Surrogate-model predictions

α-quartz SiO2, complex of B on the Si site and a N_i interstitial | ML-predicted HSE06 | binding energy (positive if they attract) (between neutral defects) 3.47 eV
HfO2 [P21/c], N_int(-1), monoclinic | ML-estimated r2SCAN | migration barrier 1.99 eV
zinc-blende GaAs, first-neighbour pair formed by Si occupying one As site and an interstitial Co atom | surrogate HSE06 | binding energy (positive if they attract) (Fermi level at mid-gap) 0.48 eV
zinc-blende InP, interstitial Fe atom with interstitial Mn as its nearest neighbour | ML-predicted HSE06 | binding energy (positive if they attract) (Fe_i(0) + Mn_i(0) → Fe_i–Mn_i(0)) 0.4 eV
β-Ga2O3 [C2/m], C_O-Nb_Ga pair | ML-HSE06 (remark: shallow levels aren't counted) | energy of the +2/+1 transition above the valence band top 2.57 eV
cubic BAs, Si on As's site next to Y on B's site | ML-estimated HSE06 | defect-pair binding energy for Si_As(-1) + Y_B(0) + h⁺ → Si_As–Y_B(0) 0.35 eV
InGaZnO4 [P2/m], Al_Ga-Y_In complex, an ordered alloy | ML-predicted HSE06 | E_B (neutral) 0.03 eV
tetragonal SrTiO3, vacant Sr site in the first coordination shell of one Zn atom in place of a host Ti atom | estimated HSE06 (remark: shallow levels aren't counted) | transition level above valence band (-2/-4) 1.03 eV
β-Si3N4, Zr on the Si sublattice next to a single P atom replacing Si | ML-HSE06 (remark: shallow levels aren't counted) | position of the -1/-2 level above the VBM 4.73 eV
wurtzite ZnO, Li_Zn substitutional defect adjacent to Sr on the Zn sublattice | ML-HSE06 | binding energy (attraction positive) for Li_Zn(-1) + Sr_Zn(0) → Li_Zn–Sr_Zn(-1) 0.1 eV
3C-SiC, Al_C-Se_Si complex | surrogate HSE06 (remark: shallow levels aren't counted) | transition level above valence band (+2/+1) 0.44 eV
BeO, vacancy-assisted F on O sites (with V_O) with charge +3, wurtzite | ML-r2SCAN | kinetic barrier to long-range diffusion 2.03 eV